Ca5Te3O14 (Cmce), (001) surface, from the bulk band edges by ML-HSE06 → ionization potential (IP) 6.83 eV